Properties predicted by machine learning for materials that may not exist

When the (20-1) surface of RuNa2Ge2 (C2/m) is calculated with ML-r²SCAN, the work function is 2.57 eV.